Machine-learning estimates, not calculations

compound, theory, remark, result
NaCl(110)/CaI2(0001) junction, ML-r²SCAN+rVV10, -, work of separation per unit area 0.18 J/m^2
Fm-3m PrH2(110) on Fm-3m PbTe(110), ML-r²SCAN+rVV10, this method failed a lab check: work of separation, work of separation per unit area 0.97 J/m^2
ZrSi2(010)/PtAl(100) junction, ML-r²SCAN+rVV10, -, work of separation per unit area 2.84 J/m^2
Cu3TaSe4(100)/Cu2CdGeSe4(001) junction, ML-r²SCAN+rVV10, -, work of separation per unit area 0.78 J/m^2
ScTaO4(010)/InBO3(10-14) junction, ML-r²SCAN+rVV10, -, work of separation per unit area 1.02 J/m^2
TaN(10-10) (P-6m2)/AlGa3N4(010) [wurtzite (11-20)] junction, ML-r²SCAN+rVV10, this method failed a lab check: work of separation, work of separation per unit area 1.14 J/m^2
I41/amd Mo2N(100) on P-3m1 Ag2F(10-10), ML-r²SCAN+rVV10, -, work of separation per unit area 2.19 J/m^2
Fm-3m Cu(110) on Fm-3m Ir(110), ML-r²SCAN+rVV10, -, work of separation per unit area 4.26 J/m^2
I4/mmm Mn2Au(001) on I4/m Zr5Te4(100), ML-r²SCAN+rVV10, -, work of separation per unit area 1.47 J/m^2
La(111) on In2O3(0001) (corundum structure), ML-r²SCAN+rVV10, this method failed a lab check: a work of adhesion's change between two substrates, interface separation energy 3.14 J/m^2
WSi2(101)/BaPd(010) junction, ML-r²SCAN+rVV10, -, work of separation per unit area 1.91 J/m^2
La(001) deposited on CaMoO4(112) (scheelite type), ML-r²SCAN+rVV10, this method failed a lab check: a work of adhesion's change between two substrates, interface separation energy 1.7 J/m^2
TaB2(10-12)/Ir2P(100) junction, ML-r²SCAN+rVV10, -, work of separation per unit area 5.53 J/m^2
Ta(110)/Ag2BaSnS4(001) junction, ML-r²SCAN+rVV10, this method failed a lab check: work of separation, work of separation per unit area 2.93 J/m^2
I4/mcm CuAl2(110) on Cmcm ZrSi2(021), ML-r²SCAN+rVV10, -, work of separation per unit area 2.13 J/m^2
Hf(0001)/hexagonal Co(10-10) junction, ML-r²SCAN+rVV10, -, work of separation per unit area 4.71 J/m^2
Cmcm ScSi(001) on Fd-3m YNi2(100), ML-r²SCAN+rVV10, -, work of separation per unit area 2.82 J/m^2
Zr(0001)/BaMg2As2(0001) junction, ML-r²SCAN+rVV10, this method failed a lab check: work of separation, work of separation per unit area 1.59 J/m^2
NbAs2(10-1)/BaAgSb(10-12) junction, ML-r²SCAN+rVV10, this method failed a lab check: work of separation, work of separation per unit area 1.15 J/m^2
VB2(10-11)/Tm(10-10) junction, ML-r²SCAN+rVV10, -, work of separation per unit area 3.52 J/m^2
W(110) deposited on BaSO4(100) (baryte type), ML-r²SCAN+rVV10, this method failed a lab check: a work of adhesion's change between two substrates, interface separation energy 0.74 J/m^2
ScPt(110)/Dy(0001) junction, ML-r²SCAN+rVV10, -, work of separation per unit area 2.62 J/m^2
K(110) on MgB-ended MgB2(10−14) (aluminium diboride structure), ML-r²SCAN+rVV10, "this method has passed no lab check, and failed one on pairs that react", interface separation energy 0.88 J/m^2
BP(110)/Cu2MgSiS4(010) junction, ML-r²SCAN+rVV10, -, work of separation per unit area 0.62 J/m^2
Cu(100)/ZnAl2Se4(001) junction, ML-r²SCAN+rVV10, this method failed a lab check: work of separation, work of separation per unit area 1.31 J/m^2
Nb(110)/Ca3BiN(110) junction, ML-r²SCAN+rVV10, this method failed a lab check: work of separation, work of separation per unit area 1.12 J/m^2
LiO(10-12)/Mg2Ge(110) junction, ML-r²SCAN+rVV10, -, work of separation per unit area 3.08 J/m^2
Im-3m Na(110) on Fm-3m NdSb(100), ML-r²SCAN+rVV10, -, work of separation per unit area 0.58 J/m^2
Ti3O(0001)/Ag3Sn(100) junction, ML-r²SCAN+rVV10, -, work of separation per unit area 3.29 J/m^2
CoB(110)/LaZn(100) junction, ML-r²SCAN+rVV10, -, work of separation per unit area 3.77 J/m^2
Pd4Se(100)/ScAl3(110) junction, ML-r²SCAN+rVV10, -, work of separation per unit area 4.41 J/m^2
Li(110) on MoO2(010) (tugarinovite structure), ML-r²SCAN+rVV10, "this method has passed no lab check, and failed one on pairs that react", interface separation energy 2.58 J/m^2